Formula & Space group & System & Functional & Surface energy σ [J/m2] \\
\hline
La4Rh2Pd5 & P2/m & (1 0 0) surface plane & ML-r²SCAN & 1.06 \\